# Machine-learning estimates for real and hypothetical materials (not first-principles results)

With an ML model of the study of a defect (r2SCAN+rVV10, against HSE06's band edges), we obtain for a P_{Te} center in Cd3MgTe4 [Amm2, No. 38] (remark: further charges may be stable) a defect formation energy for a midgap Fermi level, minimized over the allowed atomic chemical potentials of 0.55 eV.
Calculations on a V_{S}× center in Ag2GeMgS4 [I-42m, No. 121] (S-rich) with ML-HSE06 hybrid DFT yield a formation enthalpy of 2.19 eV.
With ML-r2SCAN+rVV10 with HSE06 band edges, we obtain for a film of cubic CsF(100) on tetragonal MgSiAs2(001) a valence band offset of CsF with respect to MgSiAs2 of -1.80 eV.
Calculations on the β-Al1.25In0.5Ga0.25O3/β-Al0.5In0.25Ga1.25O3 heterojunction on β-In0.25Ga1.75O3(010) with an ML model of a dielectric-dependent hybrid + spin-orbit coupling (remark: this method failed a lab check) yield a conduction band offset of β-Al0.5In0.25Ga1.25O3 with respect to β-Al1.25In0.5Ga0.25O3 of -0.21 eV.